Formula & Space group & Case & Functional & Remark & Transition level above valence band (0/-1) [eV] \\
\hline
Mg2BrCl3 & R-3m, no. 166 & O-on-Br substitution (OBr) & ML-HSE06 & further charges may be stable & 1.9 \\
Sr2CaCd6Hg3O12 & Pmn21, no. 31 & vacant Sr site (VSr) & ML-r2SCAN with HSE06 band edges & further charges may be stable & 0.7 \\
K2MgPb & Cmcm, no. 63 & vacant Pb site (VPb) & ML-r2SCAN with HSE06 band edges & further charges may be stable & 0.5 \\
matlockite-type NdOCl & - & S-on-Cl substitution (SCl) & ML-HSE06 & further charges may be stable; 4f levels left out & 2.0 \\
Ca2Si4GeAs13 & P-1, no. 2 & B-on-Ge substitution (BGe) & ML-r2SCAN with HSE06 band edges & further charges may be stable & 0.1 \\
K4TiO4 & P-1, no. 2 & vacant K site (VK) & ML-HSE06 & further charges may be stable & 0.8 \\
double perovskite Ca2InNbO6 & - & Rh-on-In substitution (RhIn) & ML-r2SCAN with HSE06 band edges & further charges may be stable & 4.0 \\
Ag2GaAlO4 & P-3m1 & Ir on Ga's site & ML-DD-RSH-CAM & further charges may be stable & 3.3 \\
orthorhombic Cu2ZnSiSe4 & - & N-on-Se substitution (NSe) & ML-DD-RSH-CAM & further charges may be stable & 0.9 \\
C12H10Dy2O16 & P-1, no. 2 & Co-on-O substitution (CoO) & ML-r2SCAN+rVV10 with HSE06 band edges & further charges may be stable; 4f levels left out & 3.7 \\
BaAs2 & Pc & interstitial H & ML-HSE06 & further charges may be stable & 0.7 \\
Ag2InGaS4 & I-4, no. 82 & Mg-on-Ga substitution (MgGa) & ML-r2SCAN+rVV10 with HSE06 band edges & further charges may be stable & 0.1 \\
CuGaZrSe3 & Cmcm, no. 63 & Se-on-Zr antisite defect (SeZr) & ML-r2SCAN+rVV10 with HSE06 band edges & further charges may be stable & 0.4 \\
LiCaBi & F-43m, no. 216 & Mg-on-Li substitution (MgLi) & ML-DD-RSH-CAM & further charges may be stable & 1.5 \\
Na8PbS6 & R-3, no. 148 & N-on-S substitution (NS) & ML-HSE06 & further charges may be stable & 1.8 \\
CsNbB2O6 & Pmn21 & Ti on Nb's site & ML-r2SCAN with HSE06 band edges & further charges may be stable & 1.5 \\
In3AlSb4 & P-43m & C on Sb's site & ML-HSE06 & further charges may be stable & 0.0 \\
Ag2ZnSnS4 & Pc & N on S's site & ML-DD-RSH-CAM & further charges may be stable & 1.1 \\
Cu2InGaTe2Se2 & C2 & P on Se's site & ML-r2SCAN+rVV10 with HSE06 band edges & further charges may be stable & 0.0 \\
CdO & P63mc, no. 186 & vacant Cd site (VCd) & ML-r²SCAN & further charges may be stable & 0.6 \\
Mg2CdSe3 & Cc & N on Se's site & ML-r2SCAN+rVV10 with HSE06 band edges & further charges may be stable & 0.6 \\
Ga3AlP4 & I-42m, no. 121 & Si-on-P substitution (SiP) & ML-HSE06 & further charges may be stable & 0.3 \\
GaAl2BN4 & P21, no. 4 & N-on-Ga antisite defect (NGa) & ML-r2SCAN with HSE06 band edges & further charges may be stable & 2.6 \\
BaTeF6 & P21/m & F vacancy & ML-DD-RSH-CAM & further charges may be stable & 6.0 \\